Within ML-DFT-r2SCAN, Sc6Mn2CO [R-3m] is found to have an interband ε2 (0.5 eV) of 34.7.
TaSeO₄N₃H₆ [No. 2] was studied in ML-r²SCAN+rVV10, where its elastic constant (C13) equals 19 GPa.
Within ML-r²SCAN with spin–orbit coupling, BaZnCdHgO₄ [No. 62] is found to have a r2SCAN gap with the coupling of 1.29 eV.
Within ML-r²SCAN+U and HSE06, ScTi₂O₅ (scandium titanium oxide) [No. 9] is found to have a total infrared intensity of 11283 km/mol.